All results below come from a machine-learned surrogate that estimates what the named method would give; none is a calculation or measurement. Some random noise has been added.

Using ML-predicted r²SCAN+rVV10, we find that the relaxed interfacial work of separation for the Ag(111)-on-rutile-type TiO2(110) interface carrying O impurities at 9.6e14 cm⁻² (remark: this method failed a lab check: a work of adhesion's change between two substrates) is about 1.0 J/m².
The ML-predicted r2SCAN value of the interface segregation energy (referenced to the dopant inside the semiconductor, negative if the best interface site attracts it) for TiGe2 on Ge(111) with the Ga_Ge substitutional defect at the interface (remark: an idealized interface) is -0.8 eV.
The ML-predicted HSE06 number for the binding energy (positive if they attract) (between neutral defects) of a defect pair of a substitutional iron atom and a substitutional cobalt atom in Si-I is about 1.2 eV.
In this work, the binding energy of the complex for neutral defects (positive if bound) for the scandium vacancy adjacent to oxygen-site bromine in C-type scandium(III) oxide at the ML-predicted HSE06 level is about 6.43 eV.
Within the ML-predicted r²SCAN+rVV10 approximation, the relaxed work of adhesion for Au(111) on VSi2(0001) with 1.9 atoms of H per square nanometre where the two meet (remark: this method has passed no lab check, and failed one on pairs that react) takes the value 2.17 J/m².
This section concerns Ni(001) on SrO(001) with a sheet density of 9.5e14 Mn atoms per cm² trapped beneath the film (remark: not checked against measurements), whose relaxed separation work (lower of the values for leaving the impurity on the film or on the substrate) in ML-predicted r2SCAN is 1.9 J/m².
Evaluating the separation energy per unit area (after relaxation, impurity kept on the side that minimizes the energy) for In(101) bonded to corundum-type Al2O3(0001) with an amount of Cl equivalent to 1/2 ML in between (remark: this method failed a lab check: a work of adhesion's change between two substrates) with ML-predicted r²SCAN+rVV10 gives 1.3 J/m².
